Estimates for ideal, clean interfaces

At the surrogate r2SCAN+rVV10 level, Gd2BiO2(001) with a Ti5Se4(100) overlayer shows a work of separation of 1.43 J/m².
According to surrogate r2SCAN+rVV10, Co3O4(100) with a LiF(100) overlayer has a work of separation of 0.9 J/m².
According to surrogate r2SCAN+rVV10, P-421c Pd4Se(001) on Fm-3m Rb2SnCl6(100) (remark: this method failed a lab check: work of separation) has a work of separation of 0.47 J/m².
According to surrogate r2SCAN+rVV10, NbAu2(11-20) with a MgAu(111) overlayer has a work of separation of 2.57 J/m².
At the surrogate r2SCAN+rVV10 level, P63/mmc Zr(10-10) on P63mc AlN(0001)B (remark: this method failed a lab check: work of separation) shows a work of separation of 3.77 J/m².
According to surrogate r2SCAN+rVV10, Pm-3m HoRh(110) on Immm K2PtS2(011) (remark: this method failed a lab check: work of separation) has a work of separation of 0.97 J/m².
According to surrogate r2SCAN+rVV10, Ni(110) with a LaCuO3(10-14) overlayer has a work of separation of 3.09 J/m².
At the surrogate r2SCAN+rVV10 level, ThRh3(110) with a LaMg3(100) overlayer shows a work of separation of 3.77 J/m².
According to surrogate r2SCAN+rVV10, VH2(110) with a ScSb(100) overlayer has a work of separation of 1.73 J/m².
At the surrogate r2SCAN+rVV10 level, C2/m TiO(20-1) on P63/mmc Tc(10-11) shows a work of separation of 3.62 J/m².
According to surrogate r2SCAN+rVV10, CrSb(0001) with a Nb3Pt(111) overlayer has a work of separation of 3.54 J/m².
According to surrogate r2SCAN+rVV10, W2B(101) (CuAl2 structure) covered by Ni(001) (remark: this method has passed no lab check, and failed one on pairs that react) has a work of separation of 5.01 J/m².
At the surrogate r2SCAN+rVV10 level, Ra(100) with a TaC(100) overlayer shows a work of separation of 1.06 J/m².
At the surrogate r2SCAN+rVV10 level, Cu2SnS3(010) with a TaRu(101) overlayer (remark: this method failed a lab check: work of separation) shows a work of separation of 2.93 J/m².
At the surrogate r2SCAN+rVV10 level, Ca3PN(100) with a NbAs(001) overlayer (remark: this method failed a lab check: work of separation) shows a work of separation of 2.2 J/m².
At the surrogate r2SCAN+rVV10 level, Pd4S(100) with a SrSn(010) overlayer shows a work of separation of 2.26 J/m².